# Approximate values from a learned model for possibly hypothetical materials

ScAl(110) (space group Pm-3m)
functional: ML-RPBE
ΔE_S (RPBE): -2.8 eV

TiVPbC(0001) (space group P-3m1)
functional: ML-RPBE
ΔE_N (RPBE): -1.6 eV

ZrNiAs (space group Pnma), (021) surface
functional: ML-RPBE
ΔE_H (RPBE): -0.8 eV

FeB-type zirconium monogermanide(210)
functional: ML-RPBE
ΔE_CO* (RPBE): -0.9 eV

Mn2FeRh4Sn(001) (space group Pmmn)
functional: ML-RPBE
ΔE_O (RPBE): 0.5 eV

Y3Nb4In4(121) (space group Immm)
functional: ML-RPBE
ΔE_OH* (RPBE): -1.9 eV

Ca3Tm2Mn3O12(110) (space group Ia-3d)
functional: an ML model of the study of adsorption in HSE06+D4 (starting from r2SCAN+rVV10's structures)
energy of adsorption of oxygen from D4-corrected HSE06: 1.3 eV

RbMgBO3(001) (space group P2_1/c)
functional: ML-RPBE
ΔE_OH* (RPBE): 1.7 eV